W4V (I4/m) was studied in ML-r2SCAN, where its modulus of rigidity equals 131 GPa.
ZnNi4FeSi2 (P4/mmm) was studied in ML-r2SCAN, where its modulus of rigidity equals 62 GPa.
Within ML-r2SCAN, Ca2TaCrC2N2 (P63/mmc) is found to have a modulus of rigidity of 135 GPa.
Within ML-r2SCAN, BaScAgS3 (P21/m) is found to have a modulus of rigidity of 27.8 GPa.
Within ML-r2SCAN, Na4TeO5 (I4/m) is found to have a modulus of rigidity of 48.1 GPa.
Within ML-r2SCAN+rVV10, Bi8Sn2Sm2O19 (Pmmn) is found to have a modulus of rigidity of 42.7 GPa.
Within ML-r2SCAN, In2MgLi5 (R-3m) is found to have a modulus of rigidity of 22.3 GPa.
Ni2TiTa3 (Fdd2) was studied in ML-r2SCAN, where its modulus of rigidity equals 66 GPa.
Ag2MnP2O8 (P1) was studied in ML-r2SCAN+U, where its modulus of rigidity equals 26.7 GPa.
PdCoGe (Pnma) was studied in ML-r2SCAN, where its modulus of rigidity equals 49 GPa.
Cs3KRe2N6 (C2/m) was studied in ML-r2SCAN, where its modulus of rigidity equals 13.9 GPa.
BiSbAs2 (Pm) was studied in ML-r2SCAN+rVV10, where its modulus of rigidity equals 26.3 GPa.